Machine-learning estimates, not calculations

According to ML-estimated r2SCAN+rVV10, MgSiN₂(100) grown on monoclinic BiVO₄(111̄) has a work of separation of 1.9 J/m².
At the ML-estimated r2SCAN+rVV10 level, R32 Ni3Se2(01-12) on Pm-3m PdCu3(110) shows a work of separation of 1.8 J/m².
According to ML-estimated r2SCAN+rVV10, P63/mmc TiSe(10-10) on Pnma YCuS2(101) (remark: this method failed a lab check: work of separation) has a work of separation of 0.5 J/m².
At the ML-estimated r2SCAN+rVV10 level, fcc Co(100) grown on CuScO₂(112̄0) (remark: this method failed a lab check: work of separation) shows a work of separation of 1.4 J/m².
At the ML-estimated r2SCAN+rVV10 level, Al(111) grown on AgAlS₂(103) (remark: this method failed a lab check: work of separation) shows a work of separation of 1 J/m².
At the ML-estimated r2SCAN+rVV10 level, monoclinic HfZrO₄(001) [ferroelectric hafnia (100)] grown on Rb₂PtCl₆(100) shows a work of separation of 0.3 J/m².
According to ML-estimated r2SCAN+rVV10, BaZnOS(011) grown on CdBr₂(0001) [4H polytype] has a work of separation of 0.3 J/m².
According to ML-estimated r2SCAN+rVV10, CoSi₂(111) grown on Ca₃GeO(011) (remark: this method failed a lab check: work of separation) has a work of separation of 2.5 J/m².
At the ML-estimated r2SCAN+rVV10 level, Pm-3m BaSnO3(110) on I-42d CdSnAs2(110) shows a work of separation of 1.3 J/m².
At the ML-estimated r2SCAN+rVV10 level, Pd₇Se₄(110) grown on AgAlSe₂(110) (remark: this method failed a lab check: work of separation) shows a work of separation of 1.1 J/m².
According to ML-estimated r2SCAN+rVV10, W₅Si₃(110) grown on Si₂CN₄(100) (remark: this method failed a lab check: work of separation) has a work of separation of 2.4 J/m².
According to ML-estimated r2SCAN+rVV10, Fm-3m ZrN(100) on Cmcm Nb2B3(010) has a work of separation of 5.3 J/m².
According to ML-estimated r2SCAN+rVV10, HfIr₃(110) grown on α-W(111) has a work of separation of 6.7 J/m².
At the ML-estimated r2SCAN+rVV10 level, Ir(111) grown on Ag₂BaSnSe₄(001) (remark: this method failed a lab check: work of separation) shows a work of separation of 1.8 J/m².
According to ML-estimated r2SCAN+rVV10, TiC(100) grown on CoSn₂(101) has a work of separation of 1.6 J/m².
According to ML-estimated r2SCAN+rVV10, NiB(110) grown on LiPd(101̄1) has a work of separation of 2.7 J/m².
According to ML-estimated r2SCAN+rVV10, Ti₂AlN(0001) grown on Ta₂Ni(211) has a work of separation of 5 J/m².
At the ML-estimated r2SCAN+rVV10 level, SrNbO₃(100) grown on Nb₃B₄(001) shows a work of separation of 2.9 J/m².
According to ML-estimated r2SCAN+rVV10, Cr₃C₂(100) grown on HfSe₃(001) (remark: this method failed a lab check: work of separation) has a work of separation of 2.4 J/m².
At the ML-estimated r2SCAN+rVV10 level, I4/mcm CoSn2(100) on Fd-3m LaRu2(111) shows a work of separation of 2.5 J/m².
According to ML-estimated r2SCAN+rVV10, ZrTe(101̄0) grown on SrRuO₃(010) has a work of separation of 1.3 J/m².
According to ML-estimated r2SCAN+rVV10, SrGeTeO₆(0001) grown on Na₃As(0001) has a work of separation of 1.4 J/m².
At the ML-estimated r2SCAN+rVV10 level, P-3m1 SrZn2As2(0001) on R-3m RbYS2(0001) shows a work of separation of 0.3 J/m².
At the ML-estimated r2SCAN+rVV10 level, CdTe(110) grown on MgSe₂(110) shows a work of separation of 0.8 J/m².
At the ML-estimated r2SCAN+rVV10 level, the Pb(001)/SnO2-terminated cubic perovskite-type BaSnO₃(001) interface (remark: this method failed a lab check: a work of adhesion's change between two substrates) shows a work of separation of 1 J/m².
According to ML-estimated r2SCAN+rVV10, AlB2-type YSi₂(101̄1) grown on Co₂AlSi₂(011̄1) has a work of separation of 2.1 J/m².
At the ML-estimated r2SCAN+rVV10 level, TaGe₂(101̄0) grown on Pd(111) shows a work of separation of 3.9 J/m².
At the ML-estimated r2SCAN+rVV10 level, P4/mbm Nb3B2(110) on P-62m Pt2Ge(10-10) shows a work of separation of 4.8 J/m².
According to ML-estimated r2SCAN+rVV10, Cu₂GeSe₃(010) grown on ZrGeTe₄(010) has a work of separation of 0.3 J/m².
According to ML-estimated r2SCAN+rVV10, the Pt₃Sn(111)/fluorite-type CoSi₂(110) interface (remark: this method has passed no lab check, and failed one on pairs that react) has a work of separation of 3.2 J/m².
According to ML-estimated r2SCAN+rVV10, Fm-3m NdSb(100) on P42/mnm MgF2(110) (remark: this method failed a lab check: work of separation) has a work of separation of 0.5 J/m².
At the ML-estimated r2SCAN+rVV10 level, BiSe₂(100) grown on Sb₂Se₃(100) shows a work of separation of 0.4 J/m².